# Machine-learning estimates for known or invented materials (not calculations)

Cu₈Zn₄Ge₄NAu₁₅ (Cm, #8)
functional: ML-HSEsol
formation energy: -0.05 eV/atom

In2CoSb12PdRu4 (Pnma)
functional: ML-r2SCAN+rVV10
formation energy: -0.23 eV/atom

LaIn₃(BO₃)₄ (R32, #155), (101̄1) facet
functional: ML-r2SCAN+U
surface energy: 1.08 J/m2

CaCd₆Se₂S₄O (P3m1, #156)
functional: ML-r2SCAN+rVV10
shear modulus: 14.1 GPa

LaPd₄CuSn₂ (R3̄m, #166)
functional: ML-r2SCAN
formation energy: -0.59 eV/atom

RbBC₂F₈ (P2₁/m, #11), (010) facet
functional: ML-r2SCAN
surface energy: 0.10 J/m2

Cs₂Ho₂AgAs₂Se₇ (P1, #1), at 300 K
functional: ML-r2SCAN+rVV10
isotopically pure lattice thermal conductivity: 0.43 W/(m K)

Sm₆Sb₈Pd₃Au₃ (P1̄, #2)
functional: ML-r2SCAN+rVV10
remark: without LO-TO splitting
highest zone-center phonon: 186 cm-1

Nd₃Al₅Ni₂Sn₃ (P4/mmm, #123)
functional: ML-r2SCAN
shear modulus: 50 GPa

Ni2CoSe6 (Pbca), Co migration by the vacancy mechanism, path: the easiest
functional: ML-r2SCAN+rVV10 on a learned potential's paths
migration barrier: 1.97 eV

BaSr₈Al₁₂Sb₄Se₂O₃₅ (R3m, #160), (112̄0) facet
functional: ML-r2SCAN
ionization potential: 4.55 eV

In0.1875Al0.8125N/In0.3125Al0.6875N on Al0.8125Ga0.1875N(0001)
functional: ML-HSE06 + SOC
remark: this method failed a lab check
hole barrier from the first layer into the second: -0.34 eV